Wherever a method is named below, the value is a machine-learned estimate of what it would give, not a calculation or measurement. Some random noise has been added.

Going by ML-predicted r2SCAN meta-GGA, the relaxed adhesion energy (work per area to split the interface, minimized over which surface keeps the impurity) for the interface between Ta(110) and BaO-terminated BaTiO3(001) containing C impurities at 3.2e14 cm⁻² (remark: not checked against measurements) should be 0.83 J/m^2.
For the interface between CuPd(110) and La2SiO5(-101) containing O at 0.83 monolayer coverage (remark: this method failed a lab check: a work of adhesion's change between two substrates), ML-predicted r2SCAN+rVV10 gives the relaxed separation work as 1.0 J/m^2.
Within the ML-predicted r2SCAN meta-GGA approximation, the relaxed work of separation (impurity left on the energetically preferred surface) for an interface holding B at 8.8 atoms per nm² between Ta(110) and baddeleyite-type HfO2(001) (remark: not checked against measurements) takes the value 1.3 J/m^2.
Result for Nb(110) on HfSi2(111) with N at 1.00 monolayer coverage where the two meet (remark: this method has passed no lab check, and failed one on pairs that react), ML-predicted r2SCAN+rVV10 level, relaxed adhesion energy (work per area to split the interface, minimized over which surface keeps the impurity): 1.6 J/m^2.
For a film of Rh(001) on polar orthorhombic hafnia-type ZrO2(100) with 12.6 atoms/nm² of O at the interface (remark: not checked against measurements), the interfacial work of separation (both surfaces relaxed, impurity retained by the one that binds it more strongly) expected from ML-predicted r2SCAN meta-GGA is about 0.3 J/m^2.
Turning to an interface holding 9.0 O atoms per square nanometre between CoAl(110) and baddeleyite-type ZrO2(-111) (remark: not checked against measurements), the ML-predicted r2SCAN meta-GGA relaxed separation work (lower of the values for leaving the impurity on the film or on the substrate) amounts to 1.0 J/m^2.
The entry for YF3(111) coated with Ir(111), with 7.6 atoms of Si per square nanometre at the boundary (remark: this method failed a lab check: a work of adhesion's change between two substrates) records the ML-predicted r2SCAN+rVV10 relaxed work of separation as about 0.7 J/m^2.
Question: For the Rh(111)/LiF(110) interface with 6.4 atoms/nm² of F (remark: this method failed a lab check: a work of adhesion's change between two substrates), what is the relaxed work of separation (impurity left on the energetically preferred surface) in ML-predicted r2SCAN+rVV10? Answer: 1.19 J/m^2.
Going by ML-predicted r2SCAN+rVV10, the relaxed separation work for the Bi(0001)/GaN(10-10) stack with N at 1.86 monolayer coverage between the layers (remark: this method failed its lab check) should be 0.4 J/m^2.
Question: For an overlayer of W(110) on WC-terminated W2C(110) with 8.8 Al atoms per square nanometre at the buried interface (remark: not checked against measurements), what is the work of adhesion (energy per area to part the interface into relaxed surfaces, leaving the impurity where the energy is lower) in ML-predicted r2SCAN meta-GGA? Answer: 3.2 J/m^2.
The ML-predicted r2SCAN+rVV10 number for the separation energy per unit area (after relaxation, impurity kept on the side that minimizes the energy) of Rh(001) on polar orthorhombic hafnia-type HfO2(100) with a sheet density of 7.9e14 C atoms per cm² trapped beneath the film (remark: this method failed a lab check: a work of adhesion's change between two substrates) is 0.8 J/m^2.
What does ML-predicted r2SCAN meta-GGA give for the relaxed work of separation of VC(001) covered first with B at 1.50 monolayer coverage and then with Bi(0001) (remark: not checked against measurements)? 0.4 J/m^2.
The relaxed work of separation (impurity left on the energetically preferred surface) obtained with ML-predicted r2SCAN meta-GGA for Mo(110) on La2SiO5(-101) with F at a coverage of 1/4 ML trapped beneath the film (remark: not checked against measurements) is 0.9 J/m^2.
